Learned estimates of DFT results for real and hypothetical materials (not calculations).

ML-r2SCAN run on Ho3Co2Sc4 (C2/m) finished: modulus of rigidity (G) = 28.2 GPa
ML-r2SCAN run on BaTi2H6 (Fd-3m) finished: modulus of rigidity (G) = 38.0 GPa
ML-r2SCAN run on hexagonal titanium indium boride (TiInB) (P-6m2) finished: modulus of rigidity (G) = 66 GPa
ML-r2SCAN run on SrCo2Cl6 (Pnma) finished: modulus of rigidity (G) = 13.9 GPa
ML-r2SCAN+U run on MnCr2CuO6 (P-3m1) finished: modulus of rigidity (G) = 83 GPa
ML-r2SCAN run on orthorhombic Cr-Ni-Pt compound CrNi2Pt3 (Cmmm) finished: modulus of rigidity (G) = 102 GPa
ML-r2SCAN run on orthorhombic Sc3PaSi4B5 (Cmcm) finished: modulus of rigidity (G) = 122 GPa
ML-r2SCAN run on cubic Ba-Sr-Sn compound BaSrSn4 (F-43m) finished: modulus of rigidity (G) = 21.9 GPa